Estimates from a network trained on simulations.

ML-r2SCAN+rVV10 run on Pb4CdMgSiBr8 (Cm) finished: B0 = 19.0 GPa
ML-r²SCAN run on Zr5FeBa24O36 (P1), neutral O vacancy, O-rich limit finished: E_f = 2.43 eV
ML-r²SCAN run on Cs3Rb2Au5 (R-3m), at 300 K finished: κL (isotopically pure) = 0.314 W m-1 K-1
ML-r²SCAN run on amorphous Si87Ti8Mg5 oxynitride with 39% N (remark: a learned potential made the glass) finished: energy of formation per atom = -2.12 eV atom⁻¹
ML-r²SCAN run on Y3ScSe4 (Cmmm) finished: intraband plasma frequency = 5.58 eV
ML-r2SCAN on a learned potential's paths run on AuRb2H3 (C2/c), V_Rb migration, path: the easiest finished: activation energy for migration = 0.37 eV
ML-r²SCAN run on (011) CaNi2SeO6 surface (P21/c) finished: ionization potential (IP) = 5.45 eV
ML-HSE06 run on ThTmCsSe4 (P-1) (remark: 4f levels left out) finished: estimated energy band gap = 2.90 eV